Values estimated by a neural network for known or invented materials (not calculations)

Calculations on a (102)-oriented Pd$_{13}$Ga$_{5}$ surface (space group Pm) with ML-r²SCAN yield a surface energy of 1.52 J/m2.
Calculations on townendite (Na$_{8}$ZrSi$_{6}$O$_{18}$) with ML-HSE yield an electronic permittivity of 2.50.
With ML-r²SCAN, we obtain for a (0001)-oriented Mg$_{14}$VZn surface (space group P$\bar{6}$m2) a surface energy of 0.67 J/m2.
With ML-r2SCAN with HSE06 band edges, we obtain for the point defect F$_{S}$ in Bi$_{3}$BS$_{6}$ (space group Cmc2$_{1}$) (growth conditions most conducive to defect formation) (remark: further charges may be stable) a formation energy with Fermi level in mid gap of 0.03 eV.
With ML-r2SCAN+rVV10, we obtain for cubic SnTe (100) grown on tetragonal Na$_{3}$PaF$_{8}$ (001) (remark: this method failed a lab check) a work of separation of 0.24 J/m².
With ML-r²SCAN, we obtain for Li$_{3}$Zr$_{3}$Si (space group P$\bar{3}$1m) (remark: without LO-TO splitting) a top optical phonon of 441 cm-1.
With an ML model of the study of adsorption in HSE06+D4 (starting from r2SCAN's structures), we obtain for a (110)-oriented Sc$_{2}$Se surface (space group C2/m) an adsorption energy of H by HSE06+D4 of -1.20 eV.
Calculations on Lu3Si5 on GaP(001) with ML-r²SCAN yield an interface energy of 0.04 J/m².
Calculations on ordered Ge$_{0.5}$Si$_{0.5}$As (space group Pm) with ML-r2SCANh yield a static permittivity of 8.0.
Calculations on amorphous Al58Li31N11 oxide with ML-r2SCAN with HSE06's shift (remark: a learned potential made the glass; this method failed a lab check) yield an estimated Tauc gap of 5.19 eV.
With ML-HSE, we obtain for Tl$_{5}$Bi$_{3}$O$_{12}$ (space group Cmc2$_{1}$) an estimated band gap of 1.74 eV.
Calculations on trigonal ZrS$_{2}$ (0001) grown on hexagonal WC (10$\bar{1}$0) with ML-r2SCAN+rVV10 (remark: this method failed a lab check) yield a work of separation of 0.41 J/m².
With ML-evGW0, we obtain for Bi$_{2}$ScAlO$_{6}$ (space group I4/m) an estimated band gap of 3.65 eV.
With ML-r²SCAN, we obtain for V$_{5}$Zr$_{6}$Zn (space group Cmmm) an estimated band gap of 0.00 eV.
With an ML model of a learned potential, we obtain for amorphous SiYScO$_{x}$ (Si:Y:Sc = 50:28:22) a density of 3.47 g/cm³.
With ML-r2SCAN+U, we obtain for Sr$_{3}$GdBi$_{2}$O$_{8}$ (space group P1) a hole mass of 1.61 m_e.